Neural-network predictions for materials that may not exist (not calculations):

We ran ML-r²SCAN on the (001) face of ZrPt3O6 (Cmmm, No. 65) and found that its predicted gap at face is 0.00 eV. When the (101) surface of Mg4FeO5 (C2/m) is calculated with ML-r2SCAN+U, the predicted gap at face is 2.33 eV. We ran ML-r²SCAN on the (110) surface of Ca3Sn2O7 (Cmc21) and found that its predicted gap at face is 2.60 eV. We ran ML-r2SCAN+rVV10 on the (010) surface of SrAl2Te4 (Cccm) and found that its predicted gap at face is 1.85 eV. We ran ML-r²SCAN on the (301) face of BiMg2PO6 (Pnma, No. 62) and found that its predicted gap at face is 3.02 eV. When the (001) face of ScSBr (Pnma, No. 62) is calculated with ML-r2SCAN+rVV10, the predicted gap at face is 2.35 eV. When the (0001) surface of BaCdPoO (P63mc) is calculated with ML-r2SCAN+U, the predicted gap at face is 0.89 eV. When the (001) surface of MgBa2CdTe4 (I-42m) is calculated with ML-r2SCAN+rVV10, the predicted gap at face is 1.65 eV. We ran ML-r2SCAN+rVV10 on the (11-2) face of Ba2BiTaS6 (C2/m, No. 12) and found that its predicted gap at face is 0.98 eV. When the (001) surface of GaAs (Pbca) is calculated with ML-r²SCAN, the predicted gap at face is 0.93 eV. We ran ML-r²SCAN on the (100) face of Ti2ON2 (I4/mmm, No. 139) and found that its predicted gap at face is 0.95 eV. We ran ML-r2SCAN+rVV10 on the (01-1) face of GdSi2H7SO8 (P-1, No. 2) and found that its predicted gap at face is 3.97 eV. When the (110) surface of Ca2CoO3 (Immm) is calculated with ML-r²SCAN, the predicted gap at face is 2.17 eV. We ran ML-r²SCAN on the (510) surface of Bi3TaO7 (C2221) and found that its predicted gap at face is 2.59 eV. We ran ML-r2SCAN+rVV10 on the (110) surface of Zn4MnTe4Se (I-4) and found that its predicted gap at face is 1.75 eV. We ran ML-r²SCAN on the (01-12) surface of Ba4TiPd3O12 (R-3m) and found that its predicted gap at face is 1.04 eV. We ran ML-r²SCAN on the (100) face of barium carbonate (Pnma, No. 62) and found that its predicted gap at face is 4.53 eV. When the (0001) surface of AgNpO3 (R-3) is calculated with ML-r²SCAN, the predicted gap at face is 1.17 eV. We ran ML-r2SCAN+rVV10 on the (001) face of NiMg(OH)3Cl (P21/m, No. 11) and found that its predicted gap at face is 3.58 eV. We ran ML-r²SCAN on the (01-18) face of Ga4C3 (R-3m, No. 166) and found that its predicted gap at face is 0.86 eV. We ran ML-r²SCAN on the (010) surface of HfZrSnO6 (P21/c) and found that its predicted gap at face is 3.27 eV. When the (10-11) face of SrMg2As2 (P-3m1, No. 164) is calculated with ML-r2SCAN+rVV10, the predicted gap at face is 1.72 eV. When the (100) surface of ZrSn2Te4 (P42/mbc) is calculated with ML-r²SCAN, the predicted gap at face is 0.26 eV. We ran ML-r²SCAN on the (100) face of Mg2IrH5 (P4/nmm, No. 129) and found that its predicted gap at face is 1.18 eV. When the (001) face of AuFeO(AsO4) (Pnma, No. 62) is calculated with ML-r2SCAN+U, the predicted gap at face is 0.85 eV. When the (210) face of lithium oxybromide (Pm-3m, No. 221) is calculated with ML-r²SCAN, the predicted gap at face is 3.74 eV. When the (11-20) face of YbAl2As2O7 (R32, No. 155) is calculated with ML-r²SCAN, the predicted gap at face is 0.39 eV. When the (110) face of BaAl4O7 (C2/c, No. 15) is calculated with ML-r²SCAN, the predicted gap at face is 3.51 eV. When the (11-20) face of indium fluoride (R-3c, No. 167) is calculated with ML-r²SCAN, the predicted gap at face is 3.55 eV. When the (001) face of TaInS4 (C2/m, No. 12) is calculated with ML-r2SCAN+U, the predicted gap at face is 0.55 eV. When the (121) face of C10H12Br10Se8 (P-1, No. 2) is calculated with ML-r2SCAN+rVV10, the predicted gap at face is 1.11 eV. We ran ML-r²SCAN on the (100) face of InAl2N3 (P42/mnm, No. 136) and found that its predicted gap at face is 1.83 eV.